Machine-learning estimates, not calculations

With ML-r²SCAN+rVV10, we obtain for a cubic Pd₁₆S₇ (110)/chalcopyrite AgGaTe₂ (110) stack (remark: this method failed a lab check: work of separation) a W_sep of 1.63 J/m2.
With ML-r²SCAN+rVV10, we obtain for an antifluorite Rh₂P (111)/D03 LaMg₃ (111) stack a W_sep of 3.12 J/m2.
With ML-r²SCAN+rVV10, we obtain for R-3m MoB2(10-14) on P63/mmc Mo2GaC(0001) a W_sep of 4.92 J/m2.
Calculations on a cubic Laves phase YNi₂ (111)/rhombohedral CaCO₃ (0001) stack with ML-r²SCAN+rVV10 (remark: this method failed a lab check: work of separation) yield a W_sep of 1.18 J/m2.
With ML-r²SCAN+rVV10, we obtain for Fm-3m Co(111) on Pm-3m YPt3(111) a W_sep of 3.41 J/m2.
With ML-r²SCAN+rVV10, we obtain for a cubic AuZn (110)/cubic SrTl (100) stack a W_sep of 1.94 J/m2.
With ML-r²SCAN+rVV10, we obtain for a fcc Au (100)/cubic Si (100) stack (remark: this method failed a lab check: work of separation) a W_sep of 2.5 J/m2.
With ML-r²SCAN+rVV10, we obtain for a TiSi₂ (010) [Cmcm]/monoclinic Ga₂S₃ (010) stack (remark: this method failed a lab check: work of separation) a W_sep of 1.27 J/m2.
Calculations on a hexagonal CdSe (10-10)/orthorhombic Ag₂GeS₃ (100) stack with ML-r²SCAN+rVV10 yield a W_sep of 0.37 J/m2.
With ML-r²SCAN+rVV10, we obtain for P-3m1 Ti2O(0001) on Fd-3m YNi2(111) a W_sep of 3.57 J/m2.
Calculations on Mo (110)/KBr (110) (rock salt structure) with ML-r²SCAN+rVV10 (remark: this method failed a lab check: a work of adhesion's change between two substrates) yield a W_sep of 0.6 J/m2.
With ML-r²SCAN+rVV10, we obtain for a cubic LaPb₃ (110)/1T-PdTe₂ (0001) stack a W_sep of 1.27 J/m2.